crystal	functional	remark	work of separation [J/m²]
P42/ncm gold(I) iodide (001)/Fm-3m calcium telluride (100)	ML-r²SCAN+rVV10	this method failed a lab check	0.23
C2/m Ni3Sn4(001)/Im-3m tantalum(110)	ML-r²SCAN+rVV10	this method failed a lab check	3.39
Fm-3m lead selenide (110)/Fm-3m gold(100)	ML-r²SCAN+rVV10	this method failed a lab check	1.22
Fm-3m Al(100) on P63/mcm Ti5Si3(10-10)	ML-r²SCAN+rVV10	this method failed a lab check	3.51